Q: What does ML-r2SCAN give for amorphous SiO2/HfO2 with a mixed-oxide dipole layer (75% Yb, 25% B) (remark: a learned potential made the glass; this method failed a lab check; the HfO2 is largely crystalline)?
A: The ΔV_th is -0.228 V.

Q: What does ML-r2SCAN give for amorphous SiO2/HfO2 with a mixed-oxide dipole layer (50% Ca, 50% Li) (remark: a learned potential made the glass; this method failed a lab check; the HfO2 is largely crystalline)?
A: The ΔV_th is -0.865 V.

Task: estimate the ML-r2SCAN result for amorphous SiO2/HfO2 with a mixed-oxide dipole layer (75% V, 25% Be) (remark: a learned potential made the glass; this method failed a lab check; the HfO2 is largely crystalline).
Answer: ΔV_th -0.088 V

Task: estimate the ML-r2SCAN result for amorphous SiO2/HfO2 with a mixed-oxide dipole layer (75% Ta, 25% Mo) (remark: a learned potential made the glass; this method failed a lab check; the HfO2 is largely crystalline).
Answer: ΔV_th -0.286 V

Q: What does ML-r2SCAN give for amorphous SiO2/HfO2 with a mixed-oxide dipole layer (75% Gd, 25% Mo) (remark: a learned potential made the glass; this method failed a lab check; the HfO2 is largely crystalline)?
A: The ΔV_th is -0.335 V.

Task: estimate the ML-r2SCAN result for amorphous SiO2/HfO2 with a mixed-oxide dipole layer (75% Sc, 25% Pb) (remark: a learned potential made the glass; this method failed a lab check; the HfO2 is largely crystalline).
Answer: ΔV_th -0.342 V

Task: estimate the ML-r2SCAN result for amorphous SiO2/HfO2 with a mixed-oxide dipole layer (75% Sn, 25% Zr) (remark: a learned potential made the glass; this method failed a lab check; the HfO2 is largely crystalline).
Answer: ΔV_th -0.057 V

Q: What does ML-r2SCAN give for amorphous SiO2/HfO2 with a mixed-oxide dipole layer (50% Ge, 50% Zr) (remark: a learned potential made the glass; this method failed a lab check; the HfO2 is largely crystalline)?
A: The ΔV_th is -0.083 V.

Q: What does ML-r2SCAN give for amorphous SiO2/HfO2 with a mixed-oxide dipole layer (75% Ta, 25% Ba) (remark: a learned potential made the glass; this method failed a lab check; the HfO2 is largely crystalline)?
A: The ΔV_th is -0.550 V.

Q: What does ML-r2SCAN give for amorphous SiO2/HfO2 with an oxide layer of 75% Th and 25% Gd (remark: a learned potential made the glass; this method failed a lab check; the HfO2 is largely crystalline)?
A: The ΔV_th is -0.398 V.

Task: estimate the ML-r2SCAN result for amorphous SiO2/HfO2 with a mixed-oxide dipole layer (75% Li, 25% Zr) (remark: a learned potential made the glass; this method failed a lab check; the HfO2 is largely crystalline).
Answer: ΔV_th -0.739 V

Task: estimate the ML-r2SCAN result for amorphous SiO2/HfO2 with a mixed-oxide dipole layer (75% Na, 25% Sr) (remark: a learned potential made the glass; this method failed a lab check; the HfO2 is largely crystalline).
Answer: ΔV_th -1.528 V

Q: What does ML-r2SCAN give for amorphous SiO2/HfO2 with a mixed-oxide dipole layer (50% C, 50% Nb) (remark: a learned potential made the glass; this method failed a lab check; the HfO2 is largely crystalline)?
A: The ΔV_th is -0.351 V.

Task: estimate the ML-r2SCAN result for amorphous SiO2/HfO2 with a mixed-oxide dipole layer (50% Mg, 50% Yb) (remark: a learned potential made the glass; this method failed a lab check; the HfO2 is largely crystalline).
Answer: ΔV_th -0.306 V

Q: What does ML-r2SCAN give for a-SiO2/(Sc,Gd)O_x/a-HfO2 (interlayer with Sc:Gd = 50:50 and 10.9×10¹⁴ cations cm⁻²) (remark: a learned potential made the glass; this method failed a lab check; the HfO2 is largely crystalline)?
A: The ΔV_th is -0.294 V.

Q: What does ML-r2SCAN give for amorphous SiO2/HfO2 with a mixed-oxide dipole layer (75% Zr, 25% Sr) (remark: a learned potential made the glass; this method failed a lab check; the HfO2 is largely crystalline)?
A: The ΔV_th is -0.417 V.

Task: estimate the ML-r2SCAN result for amorphous SiO2/HfO2 with a mixed-oxide dipole layer (75% Nd, 25% In) (remark: a learned potential made the glass; this method failed a lab check; the HfO2 is largely crystalline).
Answer: ΔV_th -0.490 V

Task: estimate the ML-r2SCAN result for amorphous SiO2/HfO2 with a mixed-oxide dipole layer (75% Ga, 25% Ra) (remark: a learned potential made the glass; this method failed a lab check; the HfO2 is largely crystalline).
Answer: ΔV_th -0.373 V

Q: What does ML-r2SCAN give for amorphous SiO2/HfO2 with an oxide layer of 75% La and 25% Pm (remark: a learned potential made the glass; this method failed a lab check; the HfO2 is largely crystalline)?
A: The ΔV_th is -0.626 V.

Task: estimate the ML-r2SCAN result for amorphous SiO2/HfO2 with a mixed-oxide dipole layer (75% Ba, 25% Sr) (remark: a learned potential made the glass; this method failed a lab check; the HfO2 is largely crystalline).
Answer: ΔV_th -1.325 V

Q: What does ML-r2SCAN give for amorphous SiO2/HfO2 with an oxide layer of 50% Ge and 50% V (remark: a learned potential made the glass; this method failed a lab check; the HfO2 is largely crystalline)?
A: The ΔV_th is -0.179 V.

Task: estimate the ML-r2SCAN result for amorphous SiO2/HfO2 with an oxide layer of 50% Po and 50% V, at 10.9×10¹⁴ cations/cm² (remark: a learned potential made the glass; this method failed a lab check; the HfO2 is largely crystalline).
Answer: ΔV_th -0.791 V

Q: What does ML-r2SCAN give for amorphous SiO2/HfO2 with a mixed-oxide dipole layer (50% Cs, 50% Nb) (remark: a learned potential made the glass; this method failed a lab check; the HfO2 is largely crystalline)?
A: The ΔV_th is -1.214 V.

Task: estimate the ML-r2SCAN result for amorphous SiO2/HfO2 with an oxide layer of 75% Te and 25% Be (remark: a learned potential made the glass; this method failed a lab check; the HfO2 is largely crystalline).
Answer: ΔV_th -0.705 V